Approximate values: calculated results with some random noise added.

Next is Si substituting for Hf complexed with an O interstitial in monoclinic HfO<sub>2</sub> (P2<sub>1</sub>/c), where approximate DFT (r2SCAN) puts the E<sub>b</sub> ((Si<sub>Hf</sub>-O<sub>i</sub>) (q = +1) from Si<sub>Hf</sub> (q = 0) + O<sub>i</sub> (q = +1), positive = bound) at about 1.0 eV.
The approximate hybrid DFT (HSE06) data give the E<sub>b</sub> ((Cl<sub>S</sub>-v<sub>S</sub>) (q = -1) from Cl<sub>S</sub> (q = +1) + v<sub>S</sub> (q = -2), positive = bound) for Cl substituting for S complexed with a S vacancy defect in cubic SZn (remark: the host may rearrange around Cl_S–v_S(-1)) as about 0.75 eV.
Approximate DFT (r2SCAN) predicts the E<sub>b</sub> ((C<sub>Ga</sub>-v<sub>N</sub>) (q = +1) from C<sub>Ga</sub> (q = +1) + v<sub>N</sub> (q = 0), positive = bound) for C on Ga's site next to a vacancy of N in wurtzite GaN (P63mc) (remark: C_Ga–v_N can rearrange into a lower defect) to be about 1.91 eV.
At the approximate hybrid DFT (HSE06) level, the E<sub>b</sub> ((La<sub>Hf</sub>-Ti<sub>Hf</sub>) (q = 0) from La<sub>Hf</sub> (q = 0) + Ti<sub>Hf</sub> (q = 0), positive = bound) for La substituting for Hf complexed with Ti substituting for Hf in hafnon (HfO<sub>4</sub>Si) is 0.8 eV.
Entry for Ge on In's site next to Ti on In's site in bixbyite In2O3 (Ia-3): approximate hybrid DFT (HSE06) E<sub>b</sub> ((Ge<sub>In</sub>-Ti<sub>In</sub>) (q = +2) from Ge<sub>In</sub> (q = +1) + Ti<sub>In</sub> (q = +1), positive = bound) = about -0.5 eV.
Q: What is the approximate DFT (r2SCAN) E<sub>b</sub> ((C<sub>S</sub>-Ti<sub>Mo</sub>) (q = -1) from C<sub>S</sub> (q = 0) + Ti<sub>Mo</sub> (q = -1), positive = bound) for C substituting for S complexed with Ti substituting for Mo in 2H-MoS<sub>2</sub> (P6<sub>3</sub>/mmc)? A: about -0.4 eV.
The approximate hybrid DFT (HSE06) data give the E<sub>b</sub> ((H<sub>i</sub>-H<sub>i</sub>) (q = 0) from H<sub>i</sub> (q = -1) + H<sub>i</sub> (q = +1), positive = bound) for a H interstitial complexed with a H interstitial in zinc-blende CSi as 1.64 eV.
For Sc substituting for Hf complexed with a H interstitial in HfZrO<sub>4</sub> (hafnium zirconium oxide) (Pc, compositionally ordered alloy), we find the approximate hybrid DFT (HSE06) E<sub>b</sub> ((Sc<sub>Hf</sub>-H<sub>i</sub>) (q = -2) from Sc<sub>Hf</sub> (q = -1) + H<sub>i</sub> (q = -1), positive = bound) to be about 0.5 eV.
With approximate PBE0, the E<sub>b</sub> ((Mg<sub>Zr</sub>-F<sub>i</sub>) (q = -3) from Mg<sub>Zr</sub> (q = -2) + F<sub>i</sub> (q = -1), positive = bound) for Mg substituting for Zr complexed with a F interstitial in monoclinic O<sub>2</sub>Zr (remark: Mg_Zr–F_i can rearrange into a lower defect; F_i can rearrange into a lower defect) is about -0.2 eV.
Based on approximate hybrid DFT (HSE06), the E<sub>b</sub> ((N<sub>O</sub>-N<sub>O</sub>) (q = -2) from N<sub>O</sub> (q = -1) + N<sub>O</sub> (q = -1), positive = bound) for N on O's site next to N on O's site in MgO (Fm-3m) is estimated at -0.13 eV.
Based on approximate hybrid DFT (HSE06), the E<sub>b</sub> (E<sub>F</sub> at the CBM, positive = bound) for Hf substituting for Zr complexed with a F interstitial in monoclinic O<sub>2</sub>Zr (remark: Hf_Zr–F_i can rearrange into a lower defect; F_i can rearrange into a lower defect) is estimated at about 0.07 eV.
Approximate DFT (r2SCAN) E<sub>b</sub> ((Sr<sub>Hf</sub>-Ta<sub>Hf</sub>) (q = +1) from Sr<sub>Hf</sub> (q = 0) + Ta<sub>Hf</sub> (q = +1), positive = bound) for Sr substituting for Hf complexed with Ta substituting for Hf in HfZrO<sub>4</sub> (hafnium zirconium oxide) (Pc, compositionally ordered alloy) (remark: the host may rearrange around Sr_Hf–Ta_Hf(+1)): 0.8 eV.
Approximate DFT (r2SCAN) predicts the E<sub>b</sub> ((Si<sub>Hf</sub>-v<sub>Hf</sub>) (q = -4) from Si<sub>Hf</sub> (q = 0) + v<sub>Hf</sub> (q = -4), positive = bound) for a Si-on-Hf antisite defect complexed with a Hf vacancy defect in HfO<sub>4</sub>Si (I4<sub>1</sub>/amd) (remark: Si_Hf–v_Hf(-4) may not be converged; v_Hf(-4) may not be converged) to be about 3.47 eV.
For the E<sub>b</sub> ((Al<sub>Si</sub>-F<sub>O</sub>) (q = 0) from Al<sub>Si</sub> (q = -1) + F<sub>O</sub> (q = +1), positive = bound) for Al on Si's site next to F on O's site in α-quartz SiO2 (P3221), the approximate DFT (r2SCAN) value is 1.7 eV.
When Mg on Ti's site next to N on O's site in anatase TiO2 (I41/amd) (remark: Mg_Ti–N_O(+5) has rearranged away from the named sites; Mg_Ti–N_O(+5) may not be converged; the host may rearrange around Mg_Ti(+2); the host may rearrange around N_O(+7); N_O(+7) may not be converged) is treated with approximate hybrid DFT (HSE06), the E<sub>b</sub> (Fermi level at the host's own trapped hole's level, positive = bound) is 0.88 eV.
When vanadium (V, which isn't a vacancy) on Si's site next to interstitial F in 4H-SiC (P63mc) is treated with approximate DFT (r2SCAN), the E<sub>b</sub> ((vanadium<sub>Si</sub>-F<sub>i</sub>) (q = -2) from vanadium<sub>Si</sub> (q = -1) + F<sub>i</sub> (q = -1), positive = bound) is about 0.1 eV.
The approximate hybrid DFT (HSE06) prediction for the E<sub>b</sub> ((Al<sub>Si</sub>-Al<sub>Si</sub>) (q = -1) from Al<sub>Si</sub> (q = -1) + Al<sub>Si</sub> (q = 0), positive = bound) of Al substituting for Si complexed with Al substituting for Si in sinoite (N<sub>2</sub>OSi<sub>2</sub>) is about 0.36 eV.
Based on approximate hybrid DFT (HSE06), the E<sub>b</sub> ((v<sub>O</sub>-H<sub>i</sub>) (q = -1) from v<sub>O</sub> (q = 0) + H<sub>i</sub> (q = -1), positive = bound) for an O vacancy defect complexed with a H interstitial in quartz-type GeO<sub>2</sub> (remark: the host may rearrange around H_i(-1)) is estimated at 0.48 eV.
